Estimates for ideal, clean interfaces

β-Ta2N(0001)/body-centered cubic Mo(111) by ML-estimated r²SCAN+rVV10 → interface separation energy 5.08 J m-2
Fm-3m Ag(111) on P4/nmm InBi(001) by ML-estimated r²SCAN+rVV10 → interface separation energy 0.93 J m-2
delafossite PtCoO2(0001)/rhombohedral YOF(0001) by ML-estimated r²SCAN+rVV10 (remark: this method failed a lab check: work of separation) → interface separation energy 1.12 J m-2
hexagonal Hf3Al3C5(0001)/stannite-type Cu2CdGeTe4(110) by ML-estimated r²SCAN+rVV10 (remark: this method failed a lab check: work of separation) → interface separation energy 1.61 J m-2
orthorhombic Ba2In2O5(100)/orthorhombic Cs2P3(111) by ML-estimated r²SCAN+rVV10 → interface separation energy 0.98 J m-2
trigonal IrGe4(0001)/hexagonal NiSb(10-10) by ML-estimated r²SCAN+rVV10 → interface separation energy 1.66 J m-2
P213 RhSi(100) on Fm-3m Mg2Ge(110) by ML-estimated r²SCAN+rVV10 (remark: this method failed a lab check: work of separation) → interface separation energy 1.88 J m-2
trigonal MgI2(0001)/B3 AlSb(111)B by ML-estimated r²SCAN+rVV10 → interface separation energy 0.2 J m-2